Estimates from a network trained on simulations:

Hf on Ge(001) by ML-r2SCAN with HSE06 band edges (remark: this method failed a lab check) => Schottky barrier Φ_n 0.4 eV
ordered MgTe0.5Se0.5 (Pna2_1, no. 33), (320) surface plane by ML-r2SCAN+rVV10 => surface energy 0.5 J m⁻²
Mg(0001) on ThO2(111) (fluorite structure) by ML-r2SCAN+rVV10 with HSE06 band edges => Schottky barrier Φ_n 1.6 eV
Im-3m Ta(110) on Pmc21 AlGaN2(110) [wurtzite (10-10)], fit 2 by ML-r2SCAN+rVV10 with HSE06 band edges (remark: this method failed a lab check) => Schottky barrier Φ_n 1.6 eV
amorphous Hf14Si12.3Zr7O66.7 by ML-r2SCAN+rVV10 (remark: a learned potential made the glass) => energy of formation from the elements -3.4 eV/atom
GaN4PZn2 (I-4, no. 82), C at the N position (CN) by an ML model of the study of a defect (r2SCAN, against HSE06's band edges) (remark: further charges may be stable) => energy of formation of the defect with the Fermi energy at the gap centre, in the growth limit that favours it 2.2 eV
amorphous GeSiSe (atomic ratio Ge:Si:Se = 37:11:52) by an ML model of a learned potential => dens. 4.2 g/cm^3
amorphous GeSbTeSe (atomic ratio Ge:Sb:Te:Se = 31:4:56:9) by an ML model of a learned potential => dens. 5.3 g/cm^3